Estimated by a model fitted to DFT

compound, case, functional, remark, result
bixbyite In2O3, Ge_In–La_In, ML-estimated HSE06, shallow levels aren't counted, transition level below conduction band (+2/+1) 2.34 eV
α-GaN, Fe_Ga–I_N, ML-estimated HSE06, shallow levels aren't counted, transition level above valence band (+2/+1) 1.32 eV
4H-SiC, Mg_C–Ni_i, ML-estimated HSE06, -, binding energy (positive if they attract) (Fermi level at the conduction band's bottom) 0.65 eV
bixbyite Y2O3, Na_Y–Zn_Y, estimated HSE06, -, binding energy (positive if they attract) (Fermi level at the conduction band's bottom) -0.95 eV
beta-Ga2O3, Se_O–Cr_i, surrogate HSE06, -, binding energy (positive if they attract) (Se_O(+2) + Cr_i(+3) → Se_O–Cr_i(+5)) -1.16 eV
cuprite Cu2O, Hf_Cu–N_O, estimated HSE06, -, binding energy (positive if they attract) (Hf_Cu(+1) + N_O(0) → Hf_Cu–N_O(+1)) 0.47 eV
β-Si3N4, Se_N–Li_i, surrogate HSE06, shallow levels aren't counted, transition level above valence band (+2/0) 3.52 eV
monoclinic HfO2, F_O–Cu_i, estimated HSE06, -, binding energy (positive if they attract) (Fermi level at the conduction band's bottom) 1.06 eV